# Surrogate-model predictions for materials that may not exist (not first-principles results)

| Compound | Space group | Case | Method | κ$_L$ along c [W/(m K)] |
|---|---|---|---|---|
| Al1 B2 Bi1 O6 | C2/c | absolute temperature 300 K | ML-r²SCAN+U | 4.1 |
| Cl2 Cu3 H6 Ni1 O6 | R$\bar{3}$m | absolute temperature 300 K | ML-r²SCAN+U | 5.9 |
| Sn4P2PbSe5 | Pnma | at 300 K | ML-r²SCAN | 0.49 |
| Al1 Cs3 O3 | C2/m | absolute temperature 300 K | ML-r²SCAN | 0.77 |
| N4 Na6 W1 | P4$_2$/nmc | absolute temperature 300 K | ML-r²SCAN | 3.7 |
| Co3 Mg1 Ni6 O28 S6 | Amm2 | absolute temperature 300 K | ML-r²SCAN+U | 3.41 |
| Ag2 Ge1 Se4 Sr1 | I222 | absolute temperature 300 K | ML-r²SCAN | 0.54 |
| Hg1 O8 Se2 Sr1 | R$\bar{3}$ | absolute temperature 300 K | ML-r²SCAN+U | 0.80 |
| Zn3O2F4 | P21/c | at 300 K | ML-r²SCAN+U | 4.0 |
| C$_{12}$H$_{18}$Br$_2$N$_2$O$_2$ | P$\bar{1}$ | absolute temperature 300 K | ML-r²SCAN | 1.63 |
| Ag1 As2 Fe3 Se2 | P$\bar{4}$m2 | absolute temperature 300 K | ML-r²SCAN | 1.04 |
| Dy3 Nd1 Te24 Tl36 | I4/m | absolute temperature 300 K | ML-r²SCAN+rVV10 | 0.48 |
| Ce3 Cl1 O7 | Amm2 | absolute temperature 300 K | ML-r²SCAN | 1.91 |
| ErTi3CrSiO10 | Pmma | at 300 K | ML-r²SCAN+U | 4.4 |
| F6 Ni1 Sr1 Zn1 | P$\bar{3}$1c | absolute temperature 300 K | ML-r²SCAN+U | 3.21 |
| Al2 Cd1 Li2 Mg1 P4 | I$\bar{4}$ | absolute temperature 300 K | ML-r²SCAN+rVV10 | 6.8 |
| I1 In2 Nd1 O4 | I4/mmm | absolute temperature 300 K | ML-r²SCAN | 1.30 |
| Cd1 Na2 O4 Pt1 | P2$_1$2$_1$2$_1$ | absolute temperature 300 K | ML-r²SCAN | 3.6 |
| Na2CN2 | C222 | at 300 K | ML-r²SCAN | 3.9 |
| Ge2 Na2 O7 Zr1 | P$\bar{1}$ | absolute temperature 300 K | ML-r²SCAN | 1.70 |
| Bi1 O8 Sr3 V1 | R3m | absolute temperature 300 K | ML-r²SCAN | 1.38 |
| Bi1 Li2 S4 Sb1 | Pmn2$_1$ | absolute temperature 300 K | ML-r²SCAN | 1.34 |
| RbBrO4 | Pnma | at 300 K | ML-r²SCAN | 0.54 |
| Ce1 F1 N1 | P4/nmm | absolute temperature 300 K | ML-r²SCAN | 5.3 |
| AgB3As2S2 | P-4m2 | at 300 K | ML-r²SCAN+rVV10 | 1.93 |
| Bi1 Br5 Hg1 | P$\bar{1}$ | absolute temperature 300 K | ML-r²SCAN | 0.37 |
| Ca1 Te5 Zn4 | P2$_1$/c | absolute temperature 300 K | ML-r²SCAN | 1.42 |
| Ag1 Cd1 Pb2 Rb4 | C2/m | absolute temperature 300 K | ML-r²SCAN | 0.44 |
| Hf1 N2 Zn1 | I4$_1$/amd | absolute temperature 300 K | ML-r²SCAN | 4.9 |
| O5 Si1 Sn3 | Pmc2$_1$ | absolute temperature 300 K | ML-r²SCAN | 1.74 |
| Ba1 Co1 Ge2 O6 | Pnma | absolute temperature 300 K | ML-r²SCAN+U | 2.32 |
| N1 O1 Sb1 | C2 | absolute temperature 300 K | ML-r²SCAN | 8.2 |